# Surrogate-model predictions for materials that may not exist

- monoclinic TaBiSrBaSe6 (10-2) surface [Pc, monoclinic]: ML-r2SCAN specific surface energy 0.3 J/m2
- La4ThN5 [I4/m], (231) surface: ML-r2SCAN specific surface energy 0.8 J/m2